| Formula | Symmetry | Theory | K [GPa] |
|---|---|---|---|
| TbO₂H₂Cl | P2₁/m, #11 | ML-r²SCAN | 54 |
| Pt₄BiNi₂Ga₆Sr₃ | P-6m2, #187 | ML-r²SCAN | 92 |